Estimated by a model fitted to DFT

trigonal Ta2C(01-11)/tetragonal Ba4As2O(101) junction by ML-r2SCAN+rVV10 (remark: this method failed a lab check: work of separation) -> work of separation 1.1 J/m²
Fd-3m LuIr2(111) on Pm-3m MgAu(111) by ML-r2SCAN+rVV10 -> work of separation 2.8 J/m²
Sr(001)/MoB2(01−12) interface by ML-r2SCAN+rVV10 (remark: this method has passed no lab check, and failed one on pairs that react) -> work of separation 2 J/m²
tetragonal Ta2Ni(101)/hexagonal Hf(10-10) junction by ML-r2SCAN+rVV10 -> work of separation 4.5 J/m²
rock-salt HoS(100)/monoclinic Bi2Se3O10(110) junction by ML-r2SCAN+rVV10 (remark: this method failed a lab check: work of separation) -> work of separation 1.5 J/m²
Al(001)/C54-structured TiSi2(001) interface by ML-r2SCAN+rVV10 (remark: this method has passed no lab check, and failed one on pairs that react) -> work of separation 2.5 J/m²
RuAl(110)/MoSi-terminated Mo3Si(001) interface by ML-r2SCAN+rVV10 (remark: this method has passed no lab check, and failed one on pairs that react) -> work of separation 4.4 J/m²
Pnma PtSi(011) on Pm-3m PrB6(111) by ML-r2SCAN+rVV10 -> work of separation 1.9 J/m²